{"compound": "In0.625Al0.375As0.5P0.5–In0.25Ga0.75As0.25Sb0.75 heterointerface (substrate: InP(001))", "method": "ML-HSE06 + spin-orbit coupling", "remark": "this method failed a lab check", "barrier height for electrons going from In0.625Al0.375As0.5P0.5 to In0.25Ga0.75As0.25Sb0.75 [eV]": -0.04}